Surrogate-model predictions

ML-r2SCAN+rVV10 predicts that orthorhombic Nb2B3(010) on top of cubic GaN(100) (remark: this method failed a lab check: work of separation) has a work of separation W_sep of 5.15 J m⁻².

ML-r2SCAN+rVV10 gives the Zn(0001)/Ta2O5(100) (B-type pentoxide type) interface (remark: this method failed a lab check: a work of adhesion's change between two substrates) a work of separation W_sep of 0.45 J m⁻².

ML-r2SCAN+rVV10 gives rhombohedral RbLaS2(10-14) on top of orthorhombic RbO(001) a work of separation W_sep of 0.22 J m⁻².

ML-r2SCAN+rVV10 gives face-centered cubic Au(111) on top of orthorhombic ZrGe2(010) a work of separation W_sep of 2.35 J m⁻².

ML-r2SCAN+rVV10 predicts that the Co(0001)/Pb-terminated PbTiO3(100) (tetragonal perovskite type) interface (remark: this method failed a lab check: a work of adhesion's change between two substrates) has a work of separation W_sep of 0.98 J m⁻².

ML-r2SCAN+rVV10 predicts that C2/m Pt3Si(11-1) on P63mc BeO(0001)A (remark: this method failed a lab check: work of separation) has a work of separation W_sep of 2.27 J m⁻².

ML-r2SCAN+rVV10 gives Fm-3m Al(111) on P6/mmm YGa2(11-20) a work of separation W_sep of 1.96 J m⁻².

ML-r2SCAN+rVV10 predicts that cubic Mo3Ga(110) on top of orthorhombic Ag2BaSnSe4(001) (remark: this method failed a lab check: work of separation) has a work of separation W_sep of 2.62 J m⁻².